Machine-learning estimates, not calculations

Calculations on R-3 Pd20Te7(01-12) on Fm-3m Pt(100) with surrogate r2SCAN+rVV10 yield a work per unit area to separate the interface into two free surfaces of 3.1 J/m2.
Calculations on Nb₃Sn (110) with a LuIr₂ (110) overlayer with surrogate r2SCAN+rVV10 yield a work per unit area to separate the interface into two free surfaces of 6.77 J/m2.
Calculations on Cu (111) with a Ti₃AlC (111) overlayer with surrogate r2SCAN+rVV10 yield a work per unit area to separate the interface into two free surfaces of 3.76 J/m2.
Calculations on Fm-3m TiC(100) on P-43m Cu3NbSe4(100) with surrogate r2SCAN+rVV10 (remark: this method failed a lab check: work of separation) yield a work per unit area to separate the interface into two free surfaces of 0.88 J/m2.
Calculations on TiRe (110) with a Mo₂B (101) overlayer with surrogate r2SCAN+rVV10 yield a work per unit area to separate the interface into two free surfaces of 5.64 J/m2.
With surrogate r2SCAN+rVV10, we obtain for the Cu (111)/ReB₂ (101̄0) interface (remark: this method has passed no lab check, and failed one on pairs that react) a reversible work per unit area to separate the interface into two free surfaces of 3.94 J/m2.
With surrogate r2SCAN+rVV10, we obtain for ScSi (010) with a TiN (100) overlayer a work per unit area to separate the interface into two free surfaces of 1.51 J/m2.
With surrogate r2SCAN+rVV10, we obtain for P63/mmc Ti2AlN(0001) on R-3m NaTmS2(10-14) (remark: this method failed a lab check: work of separation) a work per unit area to separate the interface into two free surfaces of 2.06 J/m2.
Calculations on CoAl (110) with a ZrAl₃ (101) overlayer with surrogate r2SCAN+rVV10 yield a work per unit area to separate the interface into two free surfaces of 3.15 J/m2.
With surrogate r2SCAN+rVV10, we obtain for Hf₃Te₂ (001) with a Rh (100) overlayer a work per unit area to separate the interface into two free surfaces of 1.83 J/m2.
With surrogate r2SCAN+rVV10, we obtain for MoSe₂ (0001) with a KYS₂ (101̄4) overlayer a work per unit area to separate the interface into two free surfaces of 0.32 J/m2.
With surrogate r2SCAN+rVV10, we obtain for P63/mmc Cr2AlC(0001) on Imm2 Cu2GeTe3(010) a work per unit area to separate the interface into two free surfaces of 2.58 J/m2.
With surrogate r2SCAN+rVV10, we obtain for Fdd2 Y3Ge5(001) on I4/mmm Pa(101) a work per unit area to separate the interface into two free surfaces of 2.85 J/m2.
With surrogate r2SCAN+rVV10, we obtain for Co₂MnGa (110) with a NiSi (001) overlayer a work per unit area to separate the interface into two free surfaces of 3.46 J/m2.
With surrogate r2SCAN+rVV10, we obtain for F-43m AlAs(110) on I4/m Ba2CaWO6(001) a work per unit area to separate the interface into two free surfaces of 1.35 J/m2.
Calculations on R-3m LiPb(11-20) on Fm-3m Cu(111) with surrogate r2SCAN+rVV10 yield a work per unit area to separate the interface into two free surfaces of 1.83 J/m2.